ML-DFT-r2SCAN gives Cs2RbP (space group R3m) an estimated band gap of 0.51 eV.
ML-r²SCAN+rVV10 with HSE06 band edges predicts that a rock-salt LiI(100)/cuprite Cu2O(110) stack, coincidence cell 2 has a valence offset (film less substrate) of -1.31 eV.
ML-DFT-r2SCAN predicts that GaGeSi2N5 (space group #14) has an estimated band gap of 3.34 eV.
ML-DFT-r2SCAN predicts that the Co–Pd exchange defect in Ca2Pd2Co3 (space group #12) (charge: 0) has an energy to exchange two nearby atoms of 0.21 eV.
ML-DFT-r2SCAN gives Ca5Ge2S2N8 (space group P41) (at 300 K) an isotopically pure lattice thermal conductivity of 1.79 W/(m K).
ML-r²SCAN+rVV10 with HSE06 band edges gives F-43m BN(100) on F-43m SiC(110) a valence offset (film less substrate) of -0.83 eV.
ML-DFT-r2SCAN predicts that Ca2MgIn6 (space group #164) has a formation energy of -0.35 eV/atom.
ML-DFT-r2SCAN gives Co0.53Hf0.36P0.11 glass (remark: a learned potential made the glass; the modulus is about 15% above a fully relaxed glass's) a Young's modulus of 140 GPa.